Estimates, from a fitted model

Columns: ML-estimated bandgap [eV]; ML-estimated hardness [GPa]
NdFe2BiP2O9, 2.43 5.8
Cu7GeS5I, 1.74 2.4
CsErCdSe3, 2.53 1.5
Ba2PtN2, 0.65 4.0
LuAl3S6, 3.26 3.7
NaHGe2O2, 3.03 3.1
KSr(NO2)3 (R3), 3.27 1.2
CdS0.1Te0.9, 1.45 0.75